Compound  Symmetry  Case  Functional  Remark  Ionization potential [eV]
monoclinic FeZrCl6(100) surface  C2/c, monoclinic  from the bulk band edges  ML-r²SCAN+U+rVV10  -  6.94
orthorhombic Y2ZrSe5(001) surface  Pnma, orthorhombic  from the bulk band edges  ML-HSE06  -  6.15
orthorhombic GeRu2O6(017) surface  Immm, orthorhombic  from the bulk band edges  ML-HSE06  -  7.25
orthorhombic KLi5Ta2BeO8(121) surface  Pmmn, orthorhombic  from the bulk band edges  ML-HSE06  -  3.20
rhombohedral ZnZrO3(10-14) surface  R-3c, rhombohedral  from the bulk band edges  ML-HSE06  -  7.94
trigonal RbScMo2O8(0001) surface  P-3m1, trigonal  from the bulk band edges  ML-r2SCAN  -  6.74
Ba4Sc2Te2S5  P4/mbm  (001) surface, from the bulk band edges  ML-HSE06  -  5.94
cubic ordered Ga0.75Al0.25As(110) surface  P-43m, cubic  from the bulk band edges  ML-r²SCAN+rVV10  -  5.28
orthorhombic NiSeO4(100) surface  Pnma, orthorhombic  from the bulk band edges  ML-HSE06  -  9.85
monoclinic Ag3(PF6)Cl2(10-1) surface  C2/m, monoclinic  from the bulk band edges  ML-r2SCAN  -  6.73
monoclinic CdSeO3(101) surface  P21/c, monoclinic  from the bulk band edges  ML-r2SCAN  -  6.92
rhombohedral As2Si2S(0001) surface  R-3m, rhombohedral  from the bulk band edges  ML-HSE06  -  5.45
Li2CdO2  I4/mmm  (001) surface, from the bulk band edges  ML-r2SCAN  -  4.16
orthorhombic NaNdGe2O6(010) surface  Pmc21, orthorhombic  from the bulk band edges  ML-HSE06  4f levels left out  8.12
monoclinic BaRaPF(100) surface  Pc, monoclinic  from the bulk band edges  ML-HSE06  -  2.70
tetragonal MnIn31O32(001) surface  I4mm, tetragonal  from the bulk band edges  ML-HSE06  -  5.29